Surrogate-model predictions

With surrogate r2SCAN+rVV10, we obtain for Pm-3m LaSn3(100) on C2/m Lu2Si2O7(010) (remark: this method failed a lab check: work of separation) a work per unit area to separate the interface into two free surfaces of 1.15 J/m^2.
Calculations on a cubic Yb (110)/cubic ZrW2 (111) junction with surrogate r2SCAN+rVV10 yield a work per unit area to separate the interface into two free surfaces of 2.39 J/m^2.
With surrogate r2SCAN+rVV10, we obtain for a cubic VTc (100)/cubic RhSi (100) junction a work per unit area to separate the interface into two free surfaces of 4.32 J/m^2.
Calculations on a cubic Ti3InN (100)/tetragonal CdSnAs2 (100) junction with surrogate r2SCAN+rVV10 (remark: this method failed a lab check: work of separation) yield a work per unit area to separate the interface into two free surfaces of 2.19 J/m^2.
With surrogate r2SCAN+rVV10, we obtain for a cubic Al (110)/cubic YB12 (110) junction a work per unit area to separate the interface into two free surfaces of 2.38 J/m^2.
Calculations on a trigonal V6C5 (0001)/cubic PrB6 (111) junction with surrogate r2SCAN+rVV10 yield a work per unit area to separate the interface into two free surfaces of 3.27 J/m^2.
With surrogate r2SCAN+rVV10, we obtain for an orthorhombic TiSi (110)/hexagonal TaB2 (10-12) junction a work per unit area to separate the interface into two free surfaces of 3.06 J/m^2.
Calculations on a cubic LaMg2 (111)/orthorhombic Si2N2O (100) junction with surrogate r2SCAN+rVV10 (remark: this method failed a lab check: work of separation) yield a work per unit area to separate the interface into two free surfaces of 3.69 J/m^2.
Calculations on an orthorhombic Zn2SnO4 (001) [spinel (100)]/tetragonal CuInTe2 (001) junction with surrogate r2SCAN+rVV10 yield a work per unit area to separate the interface into two free surfaces of 1.02 J/m^2.
Calculations on a hexagonal CuS (0001)/cubic LaBi (100) junction with surrogate r2SCAN+rVV10 yield a work per unit area to separate the interface into two free surfaces of 1.3 J/m^2.
With surrogate r2SCAN+rVV10, we obtain for an orthorhombic Ni2Ge (101)/hexagonal AuSn (10-10) junction a work per unit area to separate the interface into two free surfaces of 1.94 J/m^2.
With surrogate r2SCAN+rVV10, we obtain for Ce (111)/PbWO4 (001) (scheelite type) (remark: this method failed a lab check: a work of adhesion's change between two substrates) a reversible work per unit area to separate the interface into two free surfaces of 1.43 J/m^2.